Surrogate-model predictions for materials that may not exist (not simulated directly)

At the ML-HSE06 with spin–orbit coupling level, In0.625Al0.0625Ga0.3125As/In0.3125Al0.6875As on GaAs(001) (remark: this method failed a lab check) shows a VBO (In$_{0.625}$Al$_{0.0625}$Ga$_{0.3125}$As relative to In$_{0.3125}$Al$_{0.6875}$As) of 0.41 eV.
At the ML-r2SCAN+rVV10 level, a film of LiTa$_3$O$_8$(110) on MgO(100) (remark: this method failed a lab check) shows a separation work of 0.85 J/m^2.
At the ML-r²SCAN level, tetragonal K$_2$GeSi (I4$_1$/a) (temperature: 300) shows a mean κ$_{lat}$ at 300 K with no phonon–isotope scattering (r2SCAN phonon BTE) of 0.48 W/m·K.
According to ML-r²SCAN, crystalline Al3Ir on amorphous HfO2 (remark: a learned potential made the glass; this method failed a lab check) has an EWF of 3.54 eV.